Estimates from a network trained on simulations for materials that may not exist:

ZnS$_{0.25}$Se$_{0.6875}$Te$_{0.0625}$/In$_{0.5}$Ga$_{0.5}$As, strained to InP (001) by ML-HSE06 + SOC (remark: this method failed a lab check) -> ΔE$_{v}$ (first layer relative to the second layer) -0.65 eV
In0.9375Ga0.0625As/In0.25Al0.75Sb on GaSb(001) by ML-HSE06 + SOC (remark: this method failed a lab check) -> ΔE$_{v}$ (first layer relative to the second layer) -0.37 eV
InAs/Al$_{0.25}$Ga$_{0.75}$As$_{0.25}$P$_{0.75}$, strained to Zn$_{0.25}$Cd$_{0.75}$Se (001) by ML-HSE06 + SOC (remark: this method failed a lab check) -> ΔE$_{v}$ (first layer relative to the second layer) 0.14 eV
MgS/Al0.25Ga0.75As on GaP0.625Sb0.375(001) by ML-HSE06 + SOC (remark: this method failed a lab check) -> ΔE$_{v}$ (first layer relative to the second layer) -2.31 eV
In0.3125Ga0.6875As0.4375P0.5625/GaAs on GaP(001) by ML-HSE06 + SOC (remark: this method failed a lab check) -> ΔE$_{v}$ (first layer relative to the second layer) -0.22 eV
Hg0.6875Zn0.3125S0.0625Te0.9375/Hg0.5Mg0.5Te on CdTe(110) by ML-HSE06 + SOC (remark: this method failed a lab check) -> ΔE$_{v}$ (first layer relative to the second layer) 0.42 eV
In$_{0.375}$Ga$_{0.625}$As/In$_{0.0625}$Al$_{0.9375}$N, strained to In$_{0.375}$Al$_{0.625}$As (001) by ML-HSE06 + SOC (remark: this method failed a lab check) -> ΔE$_{v}$ (first layer relative to the second layer) 1.40 eV
In$_{0.875}$Al$_{0.125}$As$_{0.375}$P$_{0.625}$/In$_{0.75}$Al$_{0.25}$As, strained to In$_{0.3}$Ga$_{0.7}$As (110) by ML-HSE06 + SOC (remark: this method failed a lab check) -> ΔE$_{v}$ (first layer relative to the second layer) -0.26 eV
Zn$_{0.125}$Cd$_{0.875}$S$_{0.1875}$Se$_{0.8125}$/In$_{0.5}$Ga$_{0.5}$As, strained to InAs$_{0.125}$P$_{0.875}$ (001) by ML-HSE06 + SOC (remark: this method failed a lab check) -> ΔE$_{v}$ (first layer relative to the second layer) -0.85 eV
Al$_{0.125}$Ga$_{0.875}$Sb/In$_{0.5625}$Al$_{0.4375}$As, strained to GaSb (001) by ML-HSE06 + SOC (remark: this method failed a lab check) -> ΔE$_{v}$ (first layer relative to the second layer) 0.63 eV
In$_{0.8125}$Al$_{0.1875}$P/Al$_{0.25}$Ga$_{0.75}$As$_{0.6875}$P$_{0.3125}$, strained to GaAs (001) by ML-HSE06 + SOC (remark: this method failed a lab check) -> ΔE$_{v}$ (first layer relative to the second layer) -0.23 eV
Si$_{0.5}$Ge$_{0.5}$/Si$_{0.46875}$Ge$_{0.53125}$, strained to Si (110) by ML-HSE06 + SOC (remark: this method failed a lab check) -> ΔE$_{v}$ (first layer relative to the second layer) -0.03 eV
AlP/Si$_{0.875}$Sn$_{0.125}$, strained to Si$_{0.4375}$Ge$_{0.5625}$ (001) by ML-HSE06 + SOC (remark: this method failed a lab check) -> ΔE$_{v}$ (first layer relative to the second layer) -1.04 eV
In$_{0.625}$Ga$_{0.375}$As$_{0.5625}$P$_{0.4375}$/MgSe, strained to In$_{0.625}$Al$_{0.375}$As (001) by ML-HSE06 + SOC (remark: this method failed a lab check) -> ΔE$_{v}$ (first layer relative to the second layer) 1.69 eV
Zn0.1875Cd0.8125Se/Al0.125Ga0.875As0.375Sb0.625 on In0.375Ga0.625Sb(001) by ML-HSE06 + SOC (remark: this method failed a lab check) -> ΔE$_{v}$ (first layer relative to the second layer) -1.19 eV
In$_{0.1875}$Al$_{0.8125}$N/Al$_{0.25}$Ga$_{0.75}$N, strained to GaN (10$\bar{1}$0) by ML-HSE06 + SOC (remark: this method failed a lab check) -> ΔE$_{v}$ (first layer relative to the second layer) -0.20 eV
GaAs$_{0.1875}$Sb$_{0.8125}$/GaAs$_{0.875}$P$_{0.125}$, strained to InP (001) by ML-HSE06 + SOC (remark: this method failed a lab check) -> ΔE$_{v}$ (first layer relative to the second layer) 0.53 eV
In0.3125Ga0.6875As0.25P0.75/AlAs on GaAs(001) by ML-HSE06 + SOC (remark: this method failed a lab check) -> ΔE$_{v}$ (first layer relative to the second layer) 0.26 eV
In$_{0.5}$Ga$_{0.5}$As$_{0.5625}$P$_{0.4375}$/MgS$_{0.8125}$Se$_{0.1875}$, strained to GaAs (001) by ML-HSE06 + SOC (remark: this method failed a lab check) -> ΔE$_{v}$ (first layer relative to the second layer) 2.17 eV
In0.75Ga0.25As/Al0.1875Ga0.8125As0.625P0.375 on In0.25Al0.75As(001) by ML-HSE06 + SOC (remark: this method failed a lab check) -> ΔE$_{v}$ (first layer relative to the second layer) 0.27 eV
AlAs$_{0.625}$P$_{0.375}$/AlP, strained to Ge (110) by ML-HSE06 + SOC (remark: this method failed a lab check) -> ΔE$_{v}$ (first layer relative to the second layer) 0.25 eV
GaP0.0625Sb0.9375/AlSb on GaSb(110) by ML-HSE06 + SOC (remark: this method failed a lab check) -> ΔE$_{v}$ (first layer relative to the second layer) 0.40 eV
In$_{0.3125}$Al$_{0.6875}$As$_{0.8125}$P$_{0.1875}$/Al$_{0.3125}$Ga$_{0.6875}$As$_{0.8125}$P$_{0.1875}$, strained to GaAs (001) by ML-HSE06 + SOC (remark: this method failed a lab check) -> ΔE$_{v}$ (first layer relative to the second layer) -0.11 eV
In0.5Ga0.5P/Al0.5625Ga0.4375As on In0.3125Ga0.6875As(001) by ML-HSE06 + SOC (remark: this method failed a lab check) -> ΔE$_{v}$ (first layer relative to the second layer) -0.13 eV
Zn0.375Cd0.625S0.6875Te0.3125/Al0.25Ga0.75Sb on GaSb(001) by ML-HSE06 + SOC (remark: this method failed a lab check) -> ΔE$_{v}$ (first layer relative to the second layer) -1.03 eV
InP/Hg$_{0.25}$Zn$_{0.375}$Mg$_{0.375}$S$_{0.0625}$Se$_{0.9375}$, strained to GaSb (001) by ML-HSE06 + SOC (remark: this method failed a lab check) -> ΔE$_{v}$ (first layer relative to the second layer) 0.45 eV
Si/Al$_{0.5625}$Ga$_{0.4375}$As, strained to GaAs$_{0.375}$P$_{0.625}$ (001) by ML-HSE06 + SOC (remark: this method failed a lab check) -> ΔE$_{v}$ (first layer relative to the second layer) -0.04 eV
Si$_{0.09375}$Ge$_{0.90625}$/Si$_{0.96875}$Sn$_{0.03125}$, strained to GaAs (001) by ML-HSE06 + SOC (remark: this method failed a lab check) -> ΔE$_{v}$ (first layer relative to the second layer) 0.48 eV
GaAs/In0.625Ga0.375As0.8125P0.1875 on GaP(110) by ML-HSE06 + SOC (remark: this method failed a lab check) -> ΔE$_{v}$ (first layer relative to the second layer) -0.17 eV
In$_{0.75}$Al$_{0.25}$P/Al$_{0.875}$Ga$_{0.125}$As, strained to InP (001) by ML-HSE06 + SOC (remark: this method failed a lab check) -> ΔE$_{v}$ (first layer relative to the second layer) -0.20 eV
In$_{0.125}$Al$_{0.875}$As/Al$_{0.5625}$Ga$_{0.4375}$P, strained to GaAs$_{0.875}$Sb$_{0.125}$ (001) by ML-HSE06 + SOC (remark: this method failed a lab check) -> ΔE$_{v}$ (first layer relative to the second layer) 0.09 eV
Hg0.4375Cd0.5625Te/CdS0.125Te0.875 on CdTe(001) by ML-HSE06 + SOC (remark: this method failed a lab check) -> ΔE$_{v}$ (first layer relative to the second layer) 0.24 eV